README: all listed values are machine-learned estimates of what the stated method would give and should not be cited as calculations or measurements. Some random noise has been added.

With the estimated HSE06 functional, the association energy (energy released on pairing, with all species neutral) for a single H interstitial adjacent to an interstitial vanadium atom in litharge-type SnO works out to 0.8 eV.
In the case of a single Pd interstitial paired with the Fe_Si substitutional defect at nearest-neighbour distance in silicon, the binding energy (separated minus paired, all defects neutral) from estimated HSE06 is about 1.7 eV.
The pair binding energy (neutral charge states, negative if unbound) that estimated HSE06 assigns to the 1NN complex of an extra H atom between lattice sites with the Ni interstitial in silicon is 1.4 eV.
The full dissociation energy (cost of separating the cluster into a vacancy and individual dopants, all neutral) obtained with estimated HSE06 for the vacancy-dopant cluster P2As2V in germanium is about 5.8 eV.
When a defect pair in silicon with one H atom in an interstitial position next to an interstitial Co atom (remark: all defects neutral) is treated with estimated HSE06, the defect-defect binding energy is 1.5 eV.
Estimated r2SCAN | In occupying one Si site where HfSi meets SiGe(001) (remark: an idealized interface) | interfacial segregation energy | about -0.06 eV
Density functional theory with estimated r2SCAN+rVV10 puts the work of adhesion (energy per area to part the interface into relaxed surfaces, leaving the impurity where the energy is lower) for lithium niobate-type LiNbO3(11-20) covered first with F at an areal density of 9.8 nm^-2 and then with Rh(111) (remark: this method failed a lab check: a work of adhesion's change between two substrates) at about 1.1 J/m2.
With estimated r2SCAN, the segregation energy (dopant energy at the best interface site minus that inside the semiconductor) for one B atom in place of a host Si atom located at the SiGe(110)/Nb (bcc) boundary (remark: an idealized interface) is -0.35 eV.
Modelling Si on the N sublattice paired with a single Mn atom replacing Ga at nearest-neighbour distance in GaN with estimated HSE06, one finds that the binding energy (separated minus paired, all defects neutral) is 1.8 eV.
For a system consisting of the Sb(0001)/TaN-ended TaN(11-21) (ε-TaN structure) junction incorporating H at 1.33 monolayer coverage (remark: this method has passed no lab check, and failed one on pairs that react), the estimated r2SCAN+rVV10 work of adhesion (energy per area to part the interface into relaxed surfaces, leaving the impurity where the energy is lower) is about 0.67 J/m2.
If you need the pairwise binding energy for one Zr atom adsorbed on the sheet with one Zn atom adsorbed on the sheet as its nearest neighbour in monolayer MoTe2 (remark: all defects neutral), estimated HSE06 gives -0.1 eV.
As for CoAl(110) deposited over 0.71 ML of Cl on Co-ended CoSi(111) (FeSi structure) (remark: not checked against measurements), the separation energy per unit area (after relaxation, impurity kept on the side that minimizes the energy) with estimated r2SCAN comes out at about 0.8 J/m2.
Estimated minimum segregation energy (interface minus semiconductor interior, at the most favourable site) for the C49-TiSi2/Ge(110) interface with Be substituting for Ge (remark: an idealized interface) (estimated r2SCAN): -0.7 eV.
The entry for a defect pair in SiGe, ordered as zinc blende (the real alloy is random) with the Zr-on-Si substitution next to the Pd_Si substitutional defect records the estimated HSE06 pair stabilization energy (energy saved by combining two neutral defects into a neutral complex) as 1.12 eV.
With exchange and correlation described by estimated HSE06, the defect binding energy (pair and separate parts all uncharged, positive means bound) for a single S atom replacing P and the Te_P substitutional defect side by side in zinc-blende InP is about 0.68 eV.
The predicted interface segregation energy (referenced to the dopant inside the semiconductor, negative if the best interface site attracts it) for As occupying one Ge site located at the Ge(111)/Pd2Ge boundary (remark: an idealized interface), using estimated r2SCAN, is -1.3 eV.
